| Formula | Space group | Case | Method | Remark | Result |
|---|---|---|---|---|---|
| monoclinic ZrTiCrMoC3 | C2/m | - | ML-r2SCAN | - | ωp 2.6 eV |
| a-Ga0.56H0.33Cu0.11 (2.065 g/cc) | - | - | ML-r2SCAN+rVV10 | a learned potential made the glass | elastic modulus 79 GPa |
| amorphous S37Se63 | - | - | ML-r2SCAN | a learned potential made the glass | low-frequency dielectric constant 6.5 |
| Ga3Al5O12 | P-1 | (001) surface, from the bulk band edges | ML-HSE06 | - | ionization energy 8.3 eV |
| tetragonal Ta2Ir2Zn | P4/mbm | - | ML-r2SCAN | - | ωp 4.0 eV |
| rhombohedral Ho5Ni2B6 | R-3m | - | ML-r2SCAN | - | formation enthalpy -0.6 eV atom⁻¹ |
| orthorhombic Ag3SbO4 | Pmn21 | - | ML-r2SCAN+rVV10 | - | mh* 2.5 m_0 |
| orthorhombic ZnSiAsP | I212121 | Li replacing Zn, in the growth that favours it most | ML-r2SCAN with HSE06 band edges | further charges may be stable | formation energy with the Fermi level at midgap 0.3 eV |
| hexagonal SrScGe4N7 | P63mc | interchange of one Sc atom and one Ge atom, charge: 0 | ML-r2SCAN | - | energy required to interchange two atoms on nearby lattice sites 2.7 eV |
| triclinic ZnFePb2O6 | P1 | interchange of one Fe atom and one Zn atom, charge: 0 | ML-r2SCAN+U | - | energy required to interchange two atoms on nearby lattice sites 0.0 eV |
| tetragonal MgZnSe2 | P-4m2 | interchange of one Mg atom and one Zn atom, charge: 0 | ML-r2SCAN | - | energy required to interchange two atoms on nearby lattice sites -0.1 eV |
| monoclinic Mg2NiWO6(001) surface | P21/c | from the bulk band edges | ML-HSE06 | - | ionization energy 6.6 eV |